formula; functional; remark; result
ScAg on 4H-SiC(0001); ML-r²SCAN with HSE06 band edges; this method failed a lab check; n-type SBH 1.40 eV
amorphous Ga0.08As0.13Sb0.15Te0.15Se0.49; ML-r²SCAN+D3; a learned potential made the glass; estimated band gap Eg excluding band-tail states 1.35 eV